Estimates, from a fitted model

ML-estimated Debye temperature θ_D [kelvin]
SmNiGe, 280
EuSi$_2$Pt$_2$, 230
Li$_{0.225}$Cs$_{0.075}$NbS$_2$, 290
Sr3SnBi2O9, 370
MnRhSb3, 230
EuIn$_2$Rh, 200
K$_8$MgNi$_2$H$_{14}$, 310
Ir0.58Ni0.36Se1.92S0.08, 240
Cr$_6$P$_5$Se, 490
monoclinic Co$_{0.8}$As$_2$Ru$_{0.2}$ (#14), 450
YBe$_{13}$, 1000
Sr$_2$NiS$_3$, 300
DyCo2Cu2C, 330
tetragonal HoPtSn$_3$ (#107), 210
ErKTeO, 220